Learned estimates of DFT results for known or invented materials:

formula  symmetry  case  functional  migration barrier [eV]
LaSi  Cmcm  Si migration by the interstitial mechanism, path: the easiest  ML-r2SCAN on a learned potential's paths  0.82
Ca2PaN3  C2/m  interstitial nitrogen diffusion, path: the easiest  ML-HSE06 on a learned potential's paths  1.18
RaSc4Sn4O15  P-1  O migration by the vacancy mechanism, charge: -2, path: the easiest  ML-r2SCAN on a learned potential's paths  0.87
Sr3WO6  P21/c  vacancy-mediated strontium self-diffusion, ion charge: 2, path: the easiest  ML-r2SCAN on a learned potential's paths  1.04
CaTi4O9  Pmmn  interstitial calcium diffusion, ion charge: 2, path: the easiest  ML-r2SCAN on a learned potential's paths  2.22
Ga6Re3RuO14  P2/m  interstitial gallium diffusion, ion charge: 2, path: the easiest  ML-r2SCAN+U on a learned potential's paths  0.89
ScOsH5  Cmcm  interstitial hydrogen diffusion, ion charge: 1, path: the easiest  ML-r2SCAN+rVV10 on a learned potential's paths  0.45
Sr5Sb3F  I4/mcm  vacancy-mediated fluorine self-diffusion, ion charge: -1, path: the easiest  ML-r2SCAN+rVV10 on a learned potential's paths  2.20
ZrSn2  Cmcm  interstitial tin diffusion, path: the easiest  ML-r2SCAN on a learned potential's paths  0.42
Ba2InLaO5  P63/mmc  vacancy-mediated oxygen self-diffusion, ion charge: -2, path: the easiest  ML-HSE06 on a learned potential's paths  0.45
Ba3SrPt3  R-3  vacancy-mediated platinum self-diffusion, path: the easiest  ML-r2SCAN on a learned potential's paths  1.49
NaSr3GeSe3  I-43m  interstitial selenium diffusion, path: the easiest  ML-r2SCAN+rVV10 on a learned potential's paths  0.49
SnPbSe2  Pbcm  Sn migration by the vacancy mechanism, charge: 2, path: the easiest  ML-HSE06 on a learned potential's paths  1.10
Sb5N6  P63/mcm  vacancy-mediated nitrogen self-diffusion, path: the easiest  ML-r2SCAN on a learned potential's paths  1.64
La3PdN  Pm-3m  vacancy-mediated nitrogen self-diffusion, path: the easiest  ML-r2SCAN on a learned potential's paths  1.92
Ca5Nb4O15  P-3m1  vacancy-mediated oxygen self-diffusion, ion charge: -2, path: the easiest  ML-r2SCAN on a learned potential's paths  0.80